Estimated by a model fitted to DFT

Compound; Theory; Remark; Work of separation (WoS) [J m-2]
Bi (0001) [R3̄m]/CaGeN₂ (001) [I4̄2d] junction; ML-r2SCAN+rVV10; this method failed a lab check: work of separation; 0.63
Fm-3m Au(111) on R-3m Bi(01-12); ML-r2SCAN+rVV10; -; 1.37
P42/mnm RuO2(100) on I4/mmm MoSi2(110); ML-r2SCAN+rVV10; -; 2.83
MgB₇ (011) [Imma]/RuSb₂ (010) [Pnnm] junction; ML-r2SCAN+rVV10; -; 1.95